Machine-learning estimates (not simulated directly):

At the ML-HSE06 hybrid DFT level, a silicon substitutional on phosphorus in monoclinic AlB₂P₃ in Cc (remark: further charges may be stable) shows an E_CBM - E(0/-1) of 1.48 eV.
According to ML-HSE06 hybrid DFT, C on N's site in Sr2GaGeN in P21/m (remark: further charges may be stable) has an E_CBM - E(0/-1) of 0.33 eV.
According to ML-r2SCAN with HSE06 band edges, a nitrogen self-interstitial in orthorhombic Si₂ON₂ in Cmc2₁ (remark: further charges may be stable) has an E_CBM - E(0/-1) of 3.79 eV.
According to ML-r2SCAN with HSE06 band edges, Fe on Ca's site in Ca3Y3AgS8 in I41/acd (remark: further charges may be stable) has an E_CBM - E(0/-1) of 0.27 eV.
At the ML-HSE06 hybrid DFT level, an aluminum substitutional on titanium in fresnoite (Ba₂TiSi₂O₈) (remark: further charges may be stable) shows an E_CBM - E(0/-1) of 3.95 eV.
At the ML-r2SCAN with HSE06 band edges level, a vanadium substitutional on cobalt in perovskite DyCoO₃ (remark: further charges may be stable; 4f levels left out) shows an E_CBM - E(0/-1) of 0.49 eV.
According to ML-DD-RSH-CAM, a hydrogen interstitial in hexagonal CaCuAs (calcium copper arsenide) in P6₃/mmc (remark: further charges may be stable) has an E_CBM - E(0/-1) of 0.56 eV.
According to ML-r2SCAN+rVV10 with HSE06 band edges, a nitrogen substitutional on oxygen in rhombohedral ZrO₂ (zirconium oxide) in R-3m (remark: further charges may be stable) has an E_CBM - E(0/-1) of 3.33 eV.
According to ML-r2SCAN with HSE06 band edges, Sb on Sn's site in CaSnF6 in R-3 (remark: further charges may be stable) has an E_CBM - E(0/-1) of 2.10 eV.
At the ML-DD-RSH-CAM level, a nitrogen substitutional on oxygen in rhombohedral BO in R-3m (remark: further charges may be stable) shows an E_CBM - E(0/-1) of 3.73 eV.
According to ML-DD-RSH-CAM, a tellurium vacancy defect in rhombohedral HgIn₄As₄Te in R3m (remark: further charges may be stable) has an E_CBM - E(0/-1) of 0.01 eV.
At the ML-r2SCAN+rVV10 with HSE06 band edges level, Mn on Nb's site in Ag3NbSe2S2 in Cmm2 (remark: further charges may be stable) shows an E_CBM - E(0/-1) of 1.53 eV.